Output of a DFT surrogate (not calculations).

* Rh2Bi [Pnma]: ML-r2SCAN vibrational free energy (100 K) 15.1 meV/atom
* LaCu₂Sb₂ [No. 63]: ML-r2SCAN daylight through a 10 nm film 26.0 %
* ThMg₂Ge₂ [No. 139]: ML-r2SCAN highest plasma frequency 5.17 eV
* Ag₂ZnGeSe₄ [No. 121]: ML-r2SCAN isochoric specific heat at 298 K 0.285 J/(g K)
* LaIr₂Al₃ [No. 12]: ML-r2SCAN lowest plasmon 15.6 eV
* Zn₂ZrO₄ [No. 12]: ML-r²SCAN shifted to the HSE06 gap onset of direct absorption at 10 per μm 5.53 eV
* C12H8CdN10Te2 [Aea2]: ML-r²SCAN+rVV10 minimum lattice thermal conductivity 0.662 W/(m K)
* Ba₄HfS₆ [No. 167]: ML-r²SCAN+rVV10 Poisson ratio 0.256